AlAs0.6875P0.3125/Al0.125Ga0.875As0.875P0.125 (substrate: InAs(001))
functional: ML-HSE06+SOC
predicted band gap of the first layer: 1.00 eV

In0.5625Ga0.4375As/In0.125Al0.75Ga0.125As0.4375Sb0.5625 (substrate: GaSb(110))
functional: ML-HSE06+SOC
predicted band gap of the first layer: 0.222 eV